- HfGe2 in contact with ZnO (10-10): ML-r²SCAN energy per unit interface area -2.0 J/m²